Estimated by a model fitted to DFT

| Formula | Symmetry | Case | Functional | Result |
|---|---|---|---|---|
| diamond (carbon) | - | N–Ga defect pair ($\mathrm{N_{i}}$–$\mathrm{Ga_{C}}$) | ML-HSE06 hybrid DFT | complex binding energy (energy released on pairing) for neutral pair from neutral constituents 2.78 eV |
| wurtzite gallium nitride | - | vacancy–Y defect pair ($\mathrm{V_{Ga}}$–$\mathrm{Y_{Ga}}$) | ML-estimated HSE06 hybrid DFT | complex binding energy (energy released on pairing) for $\mathrm{Y_{Ga}}$ (q = 0) + $\mathrm{V_{Ga}}$ (q = +1) ⇌ ($\mathrm{Y_{Ga}}$–$\mathrm{V_{Ga}}$) (q = +1) 0.46 eV |
| theta-alumina | C2/m, no. 12 | Al–Ca defect pair ($\mathrm{Al_{i}}$–$\mathrm{Ca_{Al}}$) | ML-predicted HSE06 hybrid DFT | complex binding energy (energy released on pairing) for $\mathrm{Ca_{Al}}$ (q = -1) + $\mathrm{Al_{i}}$ (q = +3) ⇌ ($\mathrm{Ca_{Al}}$–$\mathrm{Al_{i}}$) (q = +2) 2.42 eV |
| 4H-silicon carbide | - | Na–Ca defect pair ($\mathrm{Na_{i}}$–$\mathrm{Ca_{C}}$) | surrogate HSE06 hybrid DFT | complex binding energy (energy released on pairing) for neutral pair from neutral constituents 2.69 eV |
| c-indium oxide | - | O–As defect pair ($\mathrm{O_{i}}$–$\mathrm{As_{In}}$) | ML-predicted HSE06 hybrid DFT | complex binding energy (energy released on pairing) for Fermi energy at mid-gap 0.59 eV |
| baddeleyite-type hafnium oxide | - | W–Cu defect pair ($\mathrm{W_{Hf}}$–$\mathrm{Cu_{Hf}}$) | ML-HSE06 hybrid DFT | complex binding energy (energy released on pairing) for $\mathrm{Cu_{Hf}}$ (q = 0) + $\mathrm{W_{Hf}}$ (q = +2) ⇌ ($\mathrm{Cu_{Hf}}$–$\mathrm{W_{Hf}}$) (q = +2) 0.4 eV |
| monoclinic zirconia | - | W–C defect pair ($\mathrm{W_{Zr}}$–$\mathrm{C_{O}}$) | estimated HSE06 hybrid DFT | complex binding energy (energy released on pairing) for $\mathrm{C_{O}}$ (q = -2) + $\mathrm{W_{Zr}}$ (q = +1) ⇌ ($\mathrm{C_{O}}$–$\mathrm{W_{Zr}}$) (q = -1) 1.72 eV |
| β-silicon nitride | - | O–In defect pair ($\mathrm{O_{i}}$–$\mathrm{In_{Si}}$) | ML-predicted HSE06 hybrid DFT | complex binding energy (energy released on pairing) for neutral pair from neutral constituents 0.71 eV |
| MgO (magnesium oxide) | Fm$\bar{3}$m, no. 225 | H–C defect pair ($\mathrm{H_{i}}$–$\mathrm{C_{O}}$) | estimated HSE06 hybrid DFT | complex binding energy (energy released on pairing) for $\mathrm{C_{O}}$ (q = +2) + $\mathrm{H_{i}}$ (q = +1) ⇌ ($\mathrm{C_{O}}$–$\mathrm{H_{i}}$) (q = +3) 0.43 eV |
| C-type scandium oxide | - | Hf–Ca defect pair ($\mathrm{Hf_{Sc}}$–$\mathrm{Ca_{Sc}}$) | ML-estimated HSE06 hybrid DFT | complex binding energy (energy released on pairing) for $\mathrm{Ca_{Sc}}$ (q = 0) + $\mathrm{Hf_{Sc}}$ (q = +1) ⇌ ($\mathrm{Ca_{Sc}}$–$\mathrm{Hf_{Sc}}$) (q = +1) 0.11 eV |
| zinc blende gallium arsenide | F$\bar{4}$3m, no. 216 | O–Y defect pair ($\mathrm{O_{i}}$–$\mathrm{Y_{Ga}}$) | ML-HSE06 hybrid DFT | complex binding energy (energy released on pairing) for $\mathrm{Y_{Ga}}$ (q = 0) + $\mathrm{O_{i}}$ (q = 0) ⇌ ($\mathrm{Y_{Ga}}$–$\mathrm{O_{i}}$) (q = 0) 0.32 eV |
| alpha-quartz GeO2 | P3121 | K on Ge's site next to interstitial F | ML-predicted HSE06 hybrid DFT | complex binding energy (energy released on pairing) for $\mathrm{K_{Ge}}$ (q = -2) + $\mathrm{F_{i}}$ (q = -1) ⇌ ($\mathrm{K_{Ge}}$–$\mathrm{F_{i}}$) (q = -3) 0.3 eV |
| zinc blende Si$_{0.5}$Ge$_{0.5}$ | - | Mn–O defect pair ($\mathrm{Mn_{i}}$–$\mathrm{O_{Si}}$), an ordered alloy | estimated HSE06 hybrid DFT | complex binding energy (energy released on pairing) for neutral pair from neutral constituents 1.83 eV |
| tetragonal rutile tin dioxide | - | Sc–I defect pair ($\mathrm{Sc_{Sn}}$–$\mathrm{I_{O}}$) | ML-estimated HSE06 hybrid DFT | complex binding energy (energy released on pairing) for neutral pair from neutral constituents 3 eV |
| anatase TiO2 | I41/amd | P on O's site next to a vacancy of O | ML-predicted HSE06 hybrid DFT | complex binding energy (energy released on pairing) for Fermi energy at mid-gap -0.27 eV |
| beta-gallium oxide | - | Be–Hf defect pair ($\mathrm{Be_{i}}$–$\mathrm{Hf_{Ga}}$) | estimated HSE06 hybrid DFT | complex binding energy (energy released on pairing) for neutral pair from neutral constituents 0.16 eV |
| zinc blende indium phosphide | F$\bar{4}$3m, no. 216 | Hf–Be defect pair ($\mathrm{Hf_{In}}$–$\mathrm{Be_{In}}$) | ML-HSE06 hybrid DFT | complex binding energy (energy released on pairing) for Fermi energy at the conduction band edge 0.29 eV |
| wurtzite aluminum nitride | P6$_{3}$mc, no. 186 | vacancy–vacancy defect pair ($\mathrm{V_{Al}}$–$\mathrm{V_{Al}}$) | ML-estimated HSE06 hybrid DFT | complex binding energy (energy released on pairing) for $\mathrm{V_{Al}}$ (q = -2) + $\mathrm{V_{Al}}$ (q = -1) ⇌ ($\mathrm{V_{Al}}$–$\mathrm{V_{Al}}$) (q = -3) -0.14 eV |
| hexagonal boron nitride | - | Cu–Sr defect pair ($\mathrm{Cu_{i}}$–$\mathrm{Sr_{B}}$) | surrogate HSE06 hybrid DFT | complex binding energy (energy released on pairing) for neutral pair from neutral constituents 4.87 eV |
| α-quartz silica | - | Sr–C defect pair ($\mathrm{Sr_{Si}}$–$\mathrm{C_{O}}$) | surrogate HSE06 hybrid DFT | complex binding energy (energy released on pairing) for $\mathrm{C_{O}}$ (q = 0) + $\mathrm{Sr_{Si}}$ (q = -1) ⇌ ($\mathrm{C_{O}}$–$\mathrm{Sr_{Si}}$) (q = -1) 2.9 eV |
| diamond cubic silicon | - | pair made of vanadium in an interstitial position and substitutional Te | estimated HSE06 hybrid DFT | complex binding energy (energy released on pairing) for Fermi energy at mid-gap 0.44 eV |
| B3 aluminum arsenide | - | Fe–Cu defect pair ($\mathrm{Fe_{i}}$–$\mathrm{Cu_{i}}$) | ML-HSE06 hybrid DFT | complex binding energy (energy released on pairing) for neutral pair from neutral constituents 0.44 eV |
| diamond-cubic germanium | - | vacancy–Pt defect pair ($\mathrm{V_{Ge}}$–$\mathrm{Pt_{Ge}}$) | ML-HSE06 hybrid DFT | complex binding energy (energy released on pairing) for Fermi energy at the conduction band edge 1.56 eV |
| ordered Hf$_{0.5}$Zr$_{0.5}$O$_{2}$ | Pc, no. 7 | Li–Y defect pair ($\mathrm{Li_{i}}$–$\mathrm{Y_{Hf}}$), an ordered alloy | ML-HSE06 hybrid DFT | complex binding energy (energy released on pairing) for Fermi level at the host's own trapped hole's level -0.03 eV |
| alpha-tin monoxide | - | Li–In defect pair ($\mathrm{Li_{i}}$–$\mathrm{In_{Sn}}$) | ML-predicted HSE06 hybrid DFT | complex binding energy (energy released on pairing) for Fermi energy at the conduction band edge 0.3 eV |
| InGaZnO4 | P2/m | Ga on Zn's site next to Nb on Zn's site, an ordered alloy | ML-estimated HSE06 hybrid DFT | complex binding energy (energy released on pairing) for $\mathrm{Ga_{Zn}}$ (q = +1) + $\mathrm{Nb_{Zn}}$ (q = +2) ⇌ ($\mathrm{Ga_{Zn}}$–$\mathrm{Nb_{Zn}}$) (q = +3) -0.61 eV |
| 2H-molybdenum disulfide | - | N–Be defect pair ($\mathrm{N_{S}}$–$\mathrm{Be_{Mo}}$) | ML-predicted HSE06 hybrid DFT | complex binding energy (energy released on pairing) for $\mathrm{Be_{Mo}}$ (q = 0) + $\mathrm{N_{S}}$ (q = 0) ⇌ ($\mathrm{Be_{Mo}}$–$\mathrm{N_{S}}$) (q = 0) 0.38 eV |